Estimated by a model fitted to DFT

{"formula": "monoclinic ZrO2", "sg": "P21/c", "case": "nearest-neighbour pair of Nb at a site normally held by Zr and substitutional Ta on the Zr site", "xc": "surrogate HSE06", "energy lowering upon pairing, Nb_Zr(-1) + Ta_Zr(+1) → Nb_Zr–Ta_Zr(0) [eV]": 0.26}
{"formula": "α-Al2O3", "case": "Zn(i) in charge state 0", "xc": "ML-estimated HSE06", "migration energy [eV]": 1.3}
{"formula": "4H-SiC", "case": "1NN complex of one N atom in an interstitial position with the B_C substitutional defect", "xc": "ML-estimated HSE06", "binding energy associated with B_C(-1) + N_i(0) → B_C–N_i(-1) [eV]": 0.47}
{"formula": "β-Ga2O3", "case": "Cr_i-Li_i complex", "xc": "ML-predicted HSE06", "Fermi-level-dependent binding energy at mid-gap [eV]": -0.54}